Properties predicted by machine learning for possibly hypothetical materials (not simulated directly).

Compound & Symmetry & Method & Intrinsic resistivity at 300 K [uOhm cm] \\
\hline
Zr3C2N & P-3m1 & ML-DFT (r2SCAN) & 12 \\
Ni2Mo4As2C4Se5 & P3 & ML-DFT-PBEsol & 39 \\
MgZr$_{2}$Ag$_{3}$ & P$\bar{3}$m1 & ML-DFT (r2SCAN) & 69 \\
CaPrTi4 & Pnma & ML-DFT (r2SCAN) & 178 \\
ordered Zn$_{2}$In$_{0.5}$Ga$_{12.5}$Mo & Im$\bar{3}$ & ML-DFT (r2SCAN) & 50 \\
LuGaFeSiPd & P2$_{1}$ & ML-DFT (r2SCAN) & 75 \\
Cd$_{4}$AuHg & Pmc2$_{1}$ & ML-DFT (r2SCAN) & 13 \\
Al$_{6}$CrCo & Amm2 & ML-DFT (r2SCAN) & 49 \\